Machine-learning estimates, not calculations

Fm-3m YB12(110) on Fd-3m Si(110) | estimated r²SCAN+rVV10 (remark: this method failed a lab check: work of separation) | separation work 3.4 J/m²
Bi$_{2}$Te$_{2}$S (0001)/RbSmO$_{2}$ (0001) stack | estimated r²SCAN+rVV10 | separation work 0.3 J/m²
I4/m Nb5Se4(100) on R-3m CdCl2(0001) | estimated r²SCAN+rVV10 (remark: this method failed a lab check: work of separation) | separation work 0.1 J/m²
Ru (0001)/CaSO$_{4}$ (100) stack | estimated r²SCAN+rVV10 (remark: this method failed a lab check: work of separation) | separation work 0.6 J/m²
Ru$_{4}$Si$_{3}$ (001)/ε-GaSe (0001) stack | estimated r²SCAN+rVV10 (remark: this method failed a lab check: work of separation) | separation work 0.7 J/m²
Co$_{2}$MnSi (110)/Hf$_{5}$Ge$_{3}$ (10$\bar{1}$0) stack | estimated r²SCAN+rVV10 | separation work 4 J/m²
TaTe$_{2}$ (20$\bar{1}$)/Mo$_{3}$Si (100) stack | estimated r²SCAN+rVV10 | separation work 1.7 J/m²
NiSi (011)/NiSb (10$\bar{1}$0) stack | estimated r²SCAN+rVV10 | separation work 2.4 J/m²
TiTc (110)/trigonal SiO$_{2}$ (10$\bar{1}$0) stack | estimated r²SCAN+rVV10 (remark: this method failed a lab check: work of separation) | separation work 3.3 J/m²
Cr$_{3}$Si (110)/CoPt (101) stack | estimated r²SCAN+rVV10 | separation work 4.5 J/m²
Ag$_{2}$O (110)/YFeO$_{3}$ (100) stack | estimated r²SCAN+rVV10 | separation work 1.5 J/m²
P42/mnm TiO2(110) on I4/mmm Tb2O2Te(101) | estimated r²SCAN+rVV10 | separation work 1.3 J/m²
P6/mmm SrPd5(10-10) on P6/mmm ScB2(0001) | estimated r²SCAN+rVV10 | separation work 4.6 J/m²
I4/m Ti4O5(001) on Pm-3m LaPd3(100) | estimated r²SCAN+rVV10 | separation work 2.5 J/m²
ZrIr$_{3}$ (100)/CoGa (110) stack | estimated r²SCAN+rVV10 | separation work 4.4 J/m²
Ti$_{6}$O (0001)/TiTe$_{2}$ (0001) stack | estimated r²SCAN+rVV10 | separation work 2.1 J/m²